Typical value at room temperature, ML-estimated heat conductivity of FeP3: 15.7 W/(m K)
Typical value at room temperature, ML-estimated heat conductivity of orthorhombic Cs2ZnS2 (Ibam, no. 72): 1.27 W/(m K)
Typical value at room temperature, ML-estimated heat conductivity of BiNiO(NO4): 1.50 W/(m K)
Typical value at room temperature, ML-estimated heat conductivity of Cs3Ba3C2F11: 1.12 W/(m K)